Machine-learning estimates, not calculations

| Compound | Space group | Case | Theory | Result |
|---|---|---|---|---|
| 4H-SiC | P6₃mc, hexagonal | interstitial vanadium atom paired with an interstitial beryllium atom | ML-hybrid DFT (HSE06) | Eb (> 0 is attractive) for Beᵢ⁰ + vanadiumᵢ⁻¹ → (Beᵢ-vanadiumᵢ)⁻¹ 1.31 eV |
| HfZrO4 | Pc | interstitial Be next to interstitial K, an ordered alloy | ML-predicted hybrid DFT (HSE06) | Eb (> 0 is attractive) for Beᵢ⁻² + Kᵢ⁺¹ → (Beᵢ-Kᵢ)⁻¹ 0.82 eV |